Estimated by a model fitted to DFT

According to estimated r²SCAN+rVV10, a Tl(0001)/TiAl-terminated antiperovskite-structured Ti3AlC(111) stack (remark: this method has passed no lab check, and failed one on pairs that react) has a work of separation of 1.98 J/m².
According to estimated r²SCAN+rVV10, CuSe2(010)/LuIr2(110) has a work of separation of 2.99 J/m².
According to estimated r²SCAN+rVV10, Fm-3m Pb(100) on P6/mmm AlB2(0001) has a work of separation of 1.25 J/m².
At the estimated r²SCAN+rVV10 level, a TiN(001)/anti-rutile-structured Ti2N(111) stack (remark: this method has passed no lab check, and failed one on pairs that react) shows a work of separation of 2.48 J/m².